Surrogate-model predictions

{"formula": "wurtzite GaN", "case": "C_N-N_i complex", "xc": "ML-estimated HSE06", "remark": "shallow levels aren't counted", "transition level above valence band (+3/+2) [eV]": 0.4}
{"formula": "Cu2O", "sg": "Pn-3m", "case": "nearest-neighbour pair of Fe substituting for Cu and the In_Cu substitutional defect", "xc": "surrogate HSE06", "binding energy of the neutral pair [eV]": 0.14}
{"formula": "InGaAs2", "sg": "P-4m2", "case": "W in interstitial configuration in the +2 charge state, ordered zinc-blende", "xc": "estimated r2SCAN", "migration barrier [eV]": 0.95}
{"formula": "GeO2", "sg": "P42/mnm", "case": "P_i in the +1 charge state, rutile", "xc": "surrogate r2SCAN", "diffusion barrier [eV]": 1.67}
{"formula": "C", "case": "Te on the C site paired with a C vacancy in the -2 charge state, diamond-cubic", "xc": "estimated r2SCAN", "activation energy for migration [eV]": 10.08}
{"formula": "3C-SiC", "case": "complex of Al at a site normally held by C and Sc at a site normally held by Si at nearest-neighbour separation", "xc": "ML-estimated HSE06", "remark": "shallow levels aren't counted", "ε(+1/0) measured down from the conduction band edge [eV]": 1.31}
{"formula": "cubic BN", "case": "complex of Be at a B site and a Na interstitial", "xc": "estimated HSE06", "binding energy associated with Be_B(-1) + Na_i(+1) → Be_B–Na_i(0) [eV]": 1.15}
{"formula": "wurtzite AlN", "case": "Ge substituting for Al beside Fe in place of one Al atom", "xc": "ML-estimated HSE06", "fixed-charge binding energy (q = -2) [eV]": -0.07}